Estimated by a model fitted to DFT

The Hᵢ–Re(Si) pair in 4H-SiC (P6₃mc, No. 186) was studied in estimated HSE06 (remark: shallow levels aren't counted), where its (1-/2-) double acceptor level above the valence band equals 3.1 eV.